Rough figures, taken from calculations and perturbed at random.

Based on approximate r2SCAN with HSE06 band edges, the n-type Schottky barrier height for LaRh3 on 6H-SiC(000-1) (remark: this method failed its lab check) is estimated at 0.39 eV.
For the n-type Schottky barrier height of the ScB2(10-11) [P6/mmm]/CuBSe2(101) [I-42d] interface (remark: this method failed a lab check: a barrier's change between two metals on one substrate), approximate r2SCAN+rVV10 with HSE06 band edges yields 1.69 eV.
With approximate r2SCAN with HSE06 band edges, the n-type Schottky barrier height for the 6H-SiC(0001)/MoNi3 interface (remark: this method failed its lab check) is about 1.74 eV.
With the approximate r2SCAN with HSE06 band edges functional, the n-type Schottky barrier height for the Si(111)/Sc5Si3 interface, with interfacial Zr (remark: this method failed its lab check) works out to -0.08 eV.
The table lists the approximate r2SCAN with HSE06 band edges n-type Schottky barrier height for the AlN(000-1)/HfZn2 interface (remark: this method failed its lab check) as 2.67 eV.
At the approximate r2SCAN+rVV10 with HSE06 band edges level, the n-type Schottky barrier height for Cmc21 WP2(111) on P21/c Ba3As14(010) (remark: this method failed a lab check: a barrier's change between two metals on one substrate) is about 1.0 eV.
The short answer is that the approximate r2SCAN with hybrid band edges CBO (Y0.6Nb0.4O1.9 relative to GaAs) for a-Y0.6Nb0.4O1.9 deposited on GaAs (remark: a learned potential made the glass; this method failed its lab check) is about 1.69 eV.
Density functional theory with approximate r2SCAN+rVV10 with HSE06 band edges puts the n-type Schottky barrier height for P63/mmc PtSb(10-10) on P41212 SiO2(100) (remark: this method failed a lab check: a barrier's change between two metals on one substrate) at about 3.53 eV.
Note on Rh(001) on top of ZnF2(100) (rutile type): n-type Schottky barrier height with approximate r2SCAN+rVV10 with HSE06 band edges is 2.23 eV.
Note that the approximate r2SCAN with HSE06 band edges n-type Schottky barrier height for Cu on GaN(0001) (remark: this method failed its lab check) is about 0.7 eV.
For the β-Ga2O3(-201)/WNi4 interface (remark: this method failed its lab check), the n-type Schottky barrier height expected from approximate r2SCAN with HSE06 band edges is about 0.66 eV.
For the Si(111)/Nb5Si3 interface, with interfacial Ir (remark: this method failed its lab check), the n-type Schottky barrier height at the approximate r2SCAN with HSE06 band edges level of theory is 0.72 eV.
According to approximate r2SCAN with hybrid band edges, the CBO (Si0.9Nb0.1O2.05 relative to GaN) for amorphous Si0.9Nb0.1O2.05 on GaN (remark: a learned potential made the glass; this method failed a lab check: barrier for electrons) equals 3.18 eV.
Turning to the AlGaSb2(110)/Zr interface (remark: this method failed a lab check: a barrier's change between two contacts on one III–V crystal; this method failed a lab check: a barrier's change between two nitrides or other such compounds on Si or Ge), the approximate r2SCAN with HSE06 band edges n-type Schottky barrier height amounts to about 0.91 eV.
The approximate r2SCAN+rVV10 with HSE06 band edges value of the n-type Schottky barrier height for the Ti3Se4(10-10) [P6_3/m]/Si2N2O(110) [Cmc2_1] interface (remark: this method failed a lab check: a barrier's change between two metals on one substrate) is about 3.8 eV.
For reference, the approximate r2SCAN with HSE06 band edges n-type Schottky barrier height for the diamond(110)/TiAl2 interface (remark: this method failed its lab check) is about 4.29 eV.
System: In(101) on top of YF3(111) (β-YF3 type); functional: approximate r2SCAN+rVV10 with HSE06 band edges; n-type Schottky barrier height: 3.49 eV.
